# Neural-network predictions for possibly hypothetical materials

[ML-r2SCAN] Ge2 Hf1 Ir3 (Cmmm, no. 65): interband ε2 (1 eV) = 20.8
[ML-r2SCAN] Ca2 Cu3 Pt1 Si4 (P-4m2, no. 115): interband ε2 (1 eV) = 28.8